Estimates, from a fitted model

Columns: ML-estimated bulk modulus B [GPa]; ML-estimated Debye temperature [kelvins]
N<sub>2</sub>SnHg | 123, 285
Ag2Ba3Si3S10 | 39.2, 241
EuZnO<sub>3</sub> | 164, 395
Fe(BF<sub>4</sub>)F | 33.6, 351
V<sub>6</sub>Nb | 158, 350
W<sub>3</sub>Sr<sub>2</sub>O<sub>8</sub> | 154, 408
CaCuNi<sub>2</sub>Te<sub>4</sub> | 55, 197
Cd<sub>2</sub>GaF<sub>7</sub> | 78, 325
YbCr<sub>2</sub> | 84, 266
LaIr<sub>4</sub>Ga<sub>12</sub> | 125, 279
ZnCl2O6 | 20.9, 272
Br<sub>5</sub>Cu<sub>2</sub>K | 13.1, 133
Ge<sub>5</sub>SeS<sub>4</sub> | 38.0, 260
Cu<sub>4</sub>C | 138, 342
TiFeCuSi | 170, 484
Sc<sub>0.66</sub>Zr<sub>0.1</sub>F<sub>3.34</sub> | 33.2, 358